Estimates from a network trained on simulations for possibly hypothetical materials (not simulated directly).

* Ti3CuZn12 in P4/mmm, Zn–Ti antisite pair, charge: 0: ML-r2SCAN meta-GGA close anti-site pair energy 1.0 eV
* AgHg2AlS4 in I-4, Ag–Hg antisite pair, charge: 0: ML-r2SCAN meta-GGA close anti-site pair energy 0.2 eV
* NbON in P21/c, N and O on each other's sites, charge: 0: ML-r2SCAN meta-GGA close anti-site pair energy 0.7 eV
* Mn2MgSiS4 in Pmn21, Mn–Mg antisite pair, charge: 0: ML-r2SCAN meta-GGA close anti-site pair energy 0.0 eV
* Cu4SnP8 in I41/a, Cu and Sn on each other's sites, charge: 0: ML-r2SCAN meta-GGA close anti-site pair energy 2.4 eV
* NaBiO2 in Fdd2, Na–Bi antisite pair, charge: 0: ML-r2SCAN meta-GGA close anti-site pair energy 0.4 eV
* LiBe3AlC2H2 in P63mc, Al and Be on each other's sites, charge: 0: ML-r2SCAN meta-GGA close anti-site pair energy 0.7 eV
* TiTl16GeO12 in P1, Tl–Ti antisite pair, charge: 0: ML-r2SCAN meta-GGA close anti-site pair energy 1.7 eV